Machine-learning estimates, not calculations

Formula, Space group, System, Functional, Remark, Result
zinc-blende CdTe, -, F atom at an interstitial site next to interstitial N, estimated HSE06, -, energy released by the reaction F_i(-1) + N_i(+1) → F_i–N_i(0) 0.79 eV
rock-salt MgO, -, Sn on the Mg site next to a vacant O site, surrogate HSE06, -, fixed-charge binding energy for Sn_Mg(+2) + v_O(+1) → Sn_Mg–v_O(+3) -0.73 eV
wurtzite GaN, -, Cr_i interstitial paired with a Ni atom at an interstitial site, ML-predicted HSE06, -, binding energy for all-neutral constituents 0.65 eV
CaF2, Fm-3m, nearest-neighbour configuration of Te occupying one F site and a single C atom replacing F, estimated HSE06, -, pair binding energy (C_F(0) + Te_F(-1) → C_F–Te_F(-1)) 2.31 eV
HfZrO4, Pc, "Ga_Zr-Si_Zr complex, an ordered alloy", ML-estimated HSE06, shallow levels aren't counted, "+1/0 level, VBM-referenced 0.78 eV"
InGaZnO4, P2/m, "Nb substituting for In directly beside substitutional Re on the Zn site, an ordered alloy", estimated HSE06, -, binding energy (positive if they attract) (Fermi level at mid-gap) -1.19 eV
rutile TiO2, -, "Ag_int, q = +3", ML-estimated HSE06, -, migration enthalpy 0.78 eV
HfO2, Pca21, I on O's site next to interstitial Mn, ML-predicted HSE06, -, fixed-charge binding energy for I_O(-1) + Mn_i(-2) → I_O–Mn_i(-3) 0.52 eV
SiC, P63mc, "La hopping via vacancies, 4H, on C's site, paired with a vacancy of C, charge +3", estimated r2SCAN, -, migration barrier 5.56 eV
fluorite CeO2, -, substitutional C on the O site with substitutional Cd on the Ce site as its nearest neighbour, ML-predicted HSE06, shallow levels aren't counted, thermodynamic charge transition level (-2/-3) from the valence band 3.05 eV
diamond cubic Si, Fd-3m, complex of a vacancy left by a missing Si atom and an interstitial Cu atom at nearest-neighbour separation, surrogate HSE06, -, binding energy of the complex formed via v_Si(-1) + Cu_i(+1) → v_Si–Cu_i(0) 1.69 eV
ZnSe, F-43m, "Re migration by the interstitial mechanism, zinc-blende, charge 0", ML-HSE06, -, diffusion barrier 0.77 eV